Surrogate-model predictions

Formula; System; Theory; Remark; Result
monoclinic HfO2; Ta on the Hf sublattice directly beside Ni at an interstitial site; ML-estimated HSE06; shallow levels aren't counted; ε(0/-1) above the valence band maximum 5.01 eV
β-SiC; Al substituting for C directly beside the Te_Si substitutional defect; ML-estimated HSE06; shallow levels aren't counted; position of the +3/+2 level above the VBM 0.04 eV